Estimates, from a fitted model

Columns: ML-estimated thermal conductivity k [W/(m K)]; ML-estimated rigidity modulus [gigapascals]
Cs3Sb2I6Cl3, 0.28 6.9
Ga₂SiO₅, 6.5 77
TaLu₃Pr₂O₁₀, 1.3 80
Cu₃NbS₀.₈₂Se₃.₁₈ (P4̄3m), 2.7 24.7
CsSiTe₃, 0.65 6.2
Sn₄NiSb₆, 19 28.0
ZnAl₂Ti₂S₈, 1.1 31.9
HgKBr₃, 0.36 7.6
Gd₄LaSr₂RbS₁₀, 1.0 29.9
CrAs₂, 6.4 83
Li0.96K0.04F, 7.7 44.2
NiTaTe₂, 2.7 21.0
Ga2Si3C4Se, 25 109
LiY₀.₈Lu₀.₂F₄, 4.5 35.5
Zn₀.₃Mg₀.₇Te, 3.7 14.7
Mg₅SrSi₃, 3.8 44.8